Properties predicted by machine learning:

With ML-r²SCAN+rVV10, we obtain for GaS monolayer on a Mg(10-10) electrode an unrelaxed work of separation W_sep of 0.28 J/m^2.

Calculations on the (11-2) surface of Sr2CaLaCoN2 [P-1] with ML-r²SCAN yield a work function of 2.56 eV.

With ML-HSE, we obtain for amorphous As31La61Se8 (remark: a learned potential made the glass) a predicted energy gap excluding band tails of 2.65 eV.

With ML-r²SCAN, we obtain for Na2SrO2 [I4/mmm, No. 139] a high-frequency dielectric constant of 3.10.

With ML-r²SCAN+U and HSE06, we obtain for BaNi(PO4)2 [P-3, No. 147] an ε(0) of 10.9.

Calculations on amorphous Si0.84B0.16OxNy (N/(N+O) = 0.82) with ML-r²SCAN (remark: a learned potential made the glass) yield a static dielectric constant of 7.46.

Calculations on ordered Sc2CuIn0.5Ga0.5 [R-3m, No. 166] with ML-r²SCAN yield a Drude plasma energy ħΩ_p of 3.28 eV.

Calculations on dysprosium on the copper site in CaCu2S2 [P-3m1, No. 164] with ML-r²SCAN with HSE06 band edges (remark: further charges may be stable; 4f levels left out) yield a (1+/0) charge transition level above the VBM of 2.03 eV.

With ML-r²SCAN with HSE06 band edges, we obtain for tellurium on the antimony site in BaCu3SbO5 [Immm, No. 71] (remark: further charges may be stable) a (1+/0) charge transition level above the VBM of 1.08 eV.

Calculations on IrP2O5 [C2, No. 5] with ML-r²SCAN+rVV10 yield a formation energy from the elements of -1.78 eV per atom.

With ML-r²SCAN+U, we obtain for CsCeP2O7 [P4/mmm, No. 123] an electron band mass of 37 mₑ.

With ML-r²SCAN, we obtain for amorphous SiO2/HfO2 with an oxide layer of 75% U and 25% Be (remark: a learned potential made the glass; this method failed a lab check; the HfO2 is largely crystalline) a shift in threshold voltage of -0.142 V.

With ML-r²SCAN, we obtain for the (201) surface of Cr2RhPt9 [P4/mmm] a specific surface energy of 2.00 J/m^2.

Calculations on a Hf5Ge3 contact on ZnO(10-10) with ML-r²SCAN with HSE06 band edges (remark: this method failed a lab check) yield an n-type Schottky barrier of -0.27 eV.

Calculations on the K0.5Ag0.5NbO3/LaScO3 interface on PbSnO3(001) with an ML model of a dielectric-dependent hybrid+SOC (remark: this method failed a lab check) yield a valence band lineup (K0.5Ag0.5NbO3 measured from LaScO3) of 0.48 eV.

With ML-r²SCAN, we obtain for TiCr2Ni9 [Immm, No. 71] an incompressibility of 202 GPa.

Calculations on a neutral gold vacancy in Au4SrSe5 [C2/m, No. 12] (Au-rich) with ML-r²SCAN+rVV10 yield a defect formation energy of 0.67 eV.

Calculations on Zn4FeSe5 [Cm, No. 8] with ML-r²SCAN yield a high-frequency dielectric constant ε∞ (r2SCAN) of 6.77.

Calculations on amorphous Ti0.41Y0.36Ta0.15Zr0.08O1.895 with ML-r²SCAN with HSE06's shift (remark: a learned potential made the glass; this method failed a lab check) yield a predicted Tauc-plot optical bandgap of 4.39 eV.

With ML-r²SCAN with HSE06 band edges, we obtain for zinc on the indium site in La3InO6 [Cmc2_1, No. 36] (growth conditions giving the lowest defect formation energy) (remark: further charges may be stable) an E_form (EF at midgap) of 0.06 eV.

Calculations on a neutral oxygen vacancy in ZnInO(PO4) [Pnma, No. 62] (O-rich) with ML-r²SCAN yield a defect formation energy of 4.21 eV.

Calculations on a Na2BeSiS4(10-1) slab [Pc, No. 7] with ML-r²SCAN yield a specific surface energy of 0.34 J/m^2.

With ML-r²SCAN, we obtain for GaMo on amorphous ZrO2 (remark: a learned potential made the glass) an unrelaxed work of separation of 1.04 J/m^2.

Calculations on ScZrVMoB6 [Pnma, No. 62] with ML-r²SCAN yield a modulus of elasticity in shear of 229 GPa.